Estimates for ideal, clean interfaces

Compound  Method  Remark  Ideal work of separation [J/m²]
P21/m MoTe2(001) on I41/amd TbPO4(100)  estimated r2SCAN+rVV10  this method failed a lab check: work of separation  0.32
P-3m1 Co2AlSi2(11-20) on P3121 BiPO4(10-10)  estimated r2SCAN+rVV10  this method failed a lab check: work of separation  1.13